Predictions of a model fitted to DFT for known or invented materials

We ran ML-r2SCAN+U on RbGdO5P [P4/n, No. 85] and found that its saturation magnetization is 0.241 T.